Properties predicted by machine learning for known or invented materials (not simulated directly).

Within ML-DD-RSH-CAM, H on C's site in C6H9KO8 [P21] (remark: further charges may be stable) is found to have a transition level above valence band (+1/0) of 3.60 eV. A (010)-oriented surface of Fe2Co3Ga intermetallic [Cmmm, orthorhombic] was studied in ML-RPBE, where its adsorption energy of CH3 by RPBE equals 0.68 eV. The (0001) surface of Nb2RhAl3 [P63/mmc] was studied in ML-r2SCAN meta-GGA, where its work function equals 4.12 eV. Within ML-r2SCAN meta-GGA, a (10-1)-oriented surface of nickel silicide Ni3Si [C2/m, monoclinic] is found to have a surface energy of 2.29 J/m². Within ML-r2SCAN meta-GGA, the copper zinc gallium selenide CuZn2GaSe4 [Pc, monoclinic] is found to have a bulk modulus of 67 GPa. Within ML-r2SCAN meta-GGA, Ta at infinite dilution in fcc Al is found to have a heat of solution from its element of -0.74 eV. RaY2PdO5 [P4/mbm] was studied in ML-HSE06 hybrid DFT, where its predicted band gap equals 4.05 eV. Within ML-r2SCAN meta-GGA, the iron cobalt indium phosphide FeCo2InP [P4/mmm, tetragonal] is found to have a bulk modulus of 150 GPa. A neutral Ga vacancy in Ti6Ga32Ni7Ir6Rh7 [Pm] (Ga-rich) was studied in ML-r2SCAN meta-GGA, where its formation energy equals 1.00 eV. NiZnLi6B2F16 [I-4m2, tetragonal] was studied in ML-r2SCAN meta-GGA, where its bulk modulus equals 59 GPa. Within ML-r2SCAN meta-GGA, the thallium magnesium telluride Tl2MgTe2 [R-3m, rhombohedral] is found to have a bulk modulus of 25.2 GPa. the zirconium arsenide Zr3As4 [P2_1/m, monoclinic] was studied in ML-DFT (PBEsol), where its shear modulus equals 60 GPa. Within ML-r2SCAN meta-GGA, Zr7V21Pd intermetallic [I4/m, tetragonal] is found to have a bulk modulus of 122 GPa. Within ML-r²SCAN+rVV10, amorphous Si52La34Al14 oxynitride with 26% N (remark: a learned potential made the glass) is found to have a density of 4.27 g/cm³. Within ML-r2SCAN meta-GGA, CsAc(CO3)2 [C2/c] is found to have a static dielectric constant of 8.2. Within ML-r²SCAN+U, Ca3Rh2Si4O14 [P-1] is found to have an electron effective mass of 3.2 electron masses. Within ML-r²SCAN+U, the cesium manganese molybdenum oxide CsMnMo2O8 [C2/m, monoclinic] is found to have an electron effective mass of 16.5 electron masses. Within an ML model of a learned potential, amorphous gallium lanthanum titanium oxide (Ga0.39La0.31Ti0.3O1.65) is found to have a density of 5.07 g/cm³. Within ML-r2SCAN meta-GGA, LaSn on amorphous SiO2 (remark: a learned potential made the glass; this method failed a lab check) is found to have an effective work function of 3.18 eV. Within ML-r²SCAN with HSE06 band edges, a praseodymium atom occupying a calcium lattice site in ordered CaZr0.5Ti0.5SiO5 [P-1, triclinic] (under the most favorable growth conditions for the defect) (remark: further charges may be stable) is found to have a formation energy with Fermi level in mid gap of -1.22 eV. A (110)-oriented surface of silver aluminum tin sulfide Ag2Al2SnS6 [C2/m, monoclinic] was studied in ML-r2SCAN meta-GGA, where its surface energy equals 0.31 J/m². Within ML-r2SCAN meta-GGA, the gallium iridium vanadium oxide GaIrV2O8 [C2/m, monoclinic] is found to have a mean linear thermal expansion at 300 K of 4.3 ppm/K. NaSbP2O8 [R-3, rhombohedral] was studied in ML-r2SCAN meta-GGA, where its hole mass equals 4.1 m_e. rubidium chloride (100) on top of tetracalcium trialuminate (100) was studied in ML-r²SCAN+rVV10 with HSE06 band edges, where its valence offset (film less substrate) equals -0.54 eV.